Surrogate-model predictions

At the ML-predicted r²SCAN+rVV10 level, Mo2GaC (0001)/Ti3Al (10-10) shows an interface separation energy of 4.9 J/m².
At the ML-predicted r²SCAN+rVV10 level, Ni (111)/CuGaS2 (110) (remark: this method failed a lab check: work of separation) shows an interface separation energy of 1.9 J/m².
At the ML-predicted r²SCAN+rVV10 level, HfTe3 (001)/NdSe (100) shows an interface separation energy of 1.1 J/m².
At the ML-predicted r²SCAN+rVV10 level, 1T'-MoTe2 (001)/Mn5Ge3 (10-10) shows an interface separation energy of 0.8 J/m².
According to ML-predicted r²SCAN+rVV10, VH2 (111)/SrZnO2 (001) (remark: this method failed a lab check: work of separation) has an interface separation energy of 1.3 J/m².
According to ML-predicted r²SCAN+rVV10, Ac (111)/ZrSiO4 (100) (remark: this method failed a lab check: work of separation) has an interface separation energy of 1.4 J/m².
According to ML-predicted r²SCAN+rVV10, ε-GaSe (0001)/ScAl3C3 (0001) has an interface separation energy of 0.8 J/m².
At the ML-predicted r²SCAN+rVV10 level, Ti5Al2C3 (0001)/AlP (111)A (remark: this method failed a lab check: work of separation) shows an interface separation energy of 3.2 J/m².
According to ML-predicted r²SCAN+rVV10, Pm-3n V3Sb(100) on P4/mmm CoPt(100) has an interface separation energy of 4.5 J/m².
According to ML-predicted r²SCAN+rVV10, TiGa3 (001)/Al (111) has an interface separation energy of 2.5 J/m².
At the ML-predicted r²SCAN+rVV10 level, P63/mmc RhTe(10-10) on C2/c Cu6Sn5(100) shows an interface separation energy of 1.4 J/m².
At the ML-predicted r²SCAN+rVV10 level, Hf2Si (211)/Fe2B (101) shows an interface separation energy of 4 J/m².
At the ML-predicted r²SCAN+rVV10 level, NbIr (101)/trigonal La2O3 (01-11) (remark: this method failed a lab check: work of separation) shows an interface separation energy of 1.7 J/m².
According to ML-predicted r²SCAN+rVV10, Re (10-11)/NiB (111) has an interface separation energy of 5.3 J/m².
At the ML-predicted r²SCAN+rVV10 level, Fm-3m Au(100) on R-3m RbLaS2(10-11) (remark: this method failed a lab check: work of separation) shows an interface separation energy of 0.7 J/m².
According to ML-predicted r²SCAN+rVV10, Cu3Al (001)/BaMoO3 (100) has an interface separation energy of 1.8 J/m².